Task: estimate the ML-r2SCAN+rVV10 with HSE06 band edges result for the interface between aluminum(001) and bixbyite-type indium oxide (110).
Answer: electron Schottky barrier -0.5 eV

Q: What does ML-r2SCAN+rVV10 give for a ZnZrN2(112) slab (space group P21)?
A: The valence band maximum below the vacuum level is 4.4 eV.